Learned estimates of DFT results (not simulated directly):

ML-HSE06 run on orthorhombic Mg4SnO2 (space group Pnma, orthorhombic) finished: estimated band gap = 0.00 eV
ML-r2SCAN with hybrid band edges run on Nb0.8Sc0.2O2.3/monolayer MoS2 interface (remark: a learned potential made the glass; this method failed a lab check) finished: electron barrier = 0.69 eV